A fitted model's guesses for possibly hypothetical materials (not calculations):

Formula & Symmetry & Case & Theory & Result \\
\hline
Sr6N3I2Cl & #164 & - & ML-r2SCAN & Tr(κL)/3 of the isotopically pure material at 300 K (BTE, r2SCAN functional) 2.70 W/(m·K) \\
Ra2ZnSc(BO3)3 & P-1 & at 300 K & ML-r2SCAN & lattice thermal conductivity κl in the absence of isotopic disorder 1.96 W/(m·K) \\
IN3Cl2O18 & #8 & evaluated at temperature T = 300 K & ML-r2SCAN & lattice thermal conductivity κl in the absence of isotopic disorder 1.03 W/(m·K) \\
HfO(SO4) (hafnium oxide sulfate) & #15 & evaluated at temperature T = 300 K & ML-r2SCAN & lattice thermal conductivity κl in the absence of isotopic disorder 2.48 W/(m·K) \\
Ba3BiO3I3 & Pnma & at 300 K & ML-r2SCAN & lattice thermal conductivity κl in the absence of isotopic disorder 0.66 W/(m·K) \\
Nb2WO8 & #31 & - & ML-r²SCAN+rVV10 & Tr(κL)/3 of the isotopically pure material at 300 K (BTE, r2SCAN functional) 4.8 W/(m·K) \\
BaPd3O7 & Pnma & temperature: 300 & ML-r2SCAN & Tr(κL)/3 of the isotopically pure material at 300 K (BTE, r2SCAN functional) 15.4 W/(m·K) \\
Tl2GaAlSiTe4 & #1 & - & ML-r²SCAN+rVV10 & Tr(κL)/3 of the isotopically pure material at 300 K (BTE, r2SCAN functional) 0.57 W/(m·K) \\
Bi4Te3O3 & P21 & at 300 K & ML-r²SCAN+rVV10 & lattice thermal conductivity κl in the absence of isotopic disorder 0.89 W/(m·K) \\
K2Zn2Si8O19 & C2 & - & ML-r2SCAN & Tr(κL)/3 of the isotopically pure material at 300 K (BTE, r2SCAN functional) 1.47 W/(m·K) \\
Sr2HfS4 & #61 & evaluated at temperature T = 300 K & ML-r²SCAN+rVV10 & lattice thermal conductivity κl in the absence of isotopic disorder 1.59 W/(m·K) \\
Ba3OSe2 & #62 & evaluated at temperature T = 300 K & ML-r²SCAN+rVV10 & lattice thermal conductivity κl in the absence of isotopic disorder 1.35 W/(m·K) \\